- ZrMoGe in Pnma: ML-r²SCAN universal anisotropy index 0.53
- MgNiZn₁₁ in C2/m: ML-r²SCAN universal anisotropy index 0.86
- Y₆SiS₄ in Cmcm: ML-r²SCAN universal anisotropy index 0.50
- B(IO3)3 in P63: ML-r²SCAN universal anisotropy index 0.82
- Al₂CuNi₉Au₂N in Pm3̄m: ML-r²SCAN universal anisotropy index 0.192
- Cs₃VOF₅ in P3̄: ML-r2SCAN+U universal anisotropy index 0.36
- Sc₄IrPdCu₂ in R3̄m: ML-r²SCAN universal anisotropy index 0.103
- Ti2RuH6 in Fm-3m: ML-r²SCAN universal anisotropy index 0.252
- Al₁₀ZnGaSn₁₂ in P1̄: ML-r²SCAN universal anisotropy index 0.92
- La₃Ag₃TiS₈ in R3̄m: ML-r2SCAN+rVV10 universal anisotropy index 5.0
- Li₅SbO₅ in C2/m: ML-r²SCAN universal anisotropy index 0.47
- YMn₆GaGe₅ in P6̄m2: ML-r²SCAN universal anisotropy index 0.077
- V₈Cr₂Mo₁₁Ir₅ in P4/mmm: ML-r²SCAN universal anisotropy index 0.30
- Au8ZnSn2 in C2/m: ML-r²SCAN universal anisotropy index 2.38
- Sc₃Cd₃Ga₅C₃O₂₁ in I4/mcm: ML-r²SCAN universal anisotropy index 0.221
- C15H11Cl2NOS in P-1: ML-r2SCAN+rVV10 universal anisotropy index 3.8